Estimates for ideal, clean interfaces

| formula | method | remark | W_sep [J/m2] |
|---|---|---|---|
| orthorhombic bismuth vanadate (010)/lithium chloride (100) interface | ML-predicted r2SCAN+rVV10 | - | 0.66 |
| trititanium aluminide (20-21)/Pt2B (10-10) interface | ML-predicted r2SCAN+rVV10 | - | 4.81 |
| rhodium (110)/titanium cobalt antimonide (110) interface | ML-predicted r2SCAN+rVV10 | this method failed a lab check: work of separation | 3.9 |
| tungsten disilicide (001)/barium hydride chloride (001) interface | ML-predicted r2SCAN+rVV10 | this method failed a lab check: work of separation | 0.46 |
| nickel monoaluminide (110) on top of B-terminated aluminum diboride (0001) | ML-predicted r2SCAN+rVV10 | this method has passed no lab check, and failed one on pairs that react | 3.17 |
| titanium ditelluride (0001)/AgScSe2 (0001) interface | ML-predicted r2SCAN+rVV10 | this method failed a lab check: work of separation | 0.74 |
| tantalum (100)/silver hexafluorotantalate (001) interface | ML-predicted r2SCAN+rVV10 | this method failed a lab check: work of separation | 1.74 |
| scandium antimonide (100)/yttrium hexaboride (111) interface | ML-predicted r2SCAN+rVV10 | - | 1.08 |
| SrMg2N2 (10-11)/lead(II) oxide (100) interface | ML-predicted r2SCAN+rVV10 | - | 0.43 |
| P-3m1 Tm2O2S(0001) on F-43m BP(100) | ML-predicted r2SCAN+rVV10 | - | 2.15 |
| sodium (111)/beryllium (0001) interface | ML-predicted r2SCAN+rVV10 | - | 1.22 |
| ytterbium (111)/titanium carbide (100) interface | ML-predicted r2SCAN+rVV10 | - | 2.12 |
| titanium disilicide (111) [Fddd]/LuMg (110) interface | ML-predicted r2SCAN+rVV10 | - | 2.7 |
| aluminum (100)/HgIn (01-12) interface | ML-predicted r2SCAN+rVV10 | - | 1.34 |
| Pm-3m YZn(110) on P-3m1 PdTe2(0001) | ML-predicted r2SCAN+rVV10 | - | 2.25 |
| Nb2Se3 (10-1)/niobium (100) interface | ML-predicted r2SCAN+rVV10 | - | 2.57 |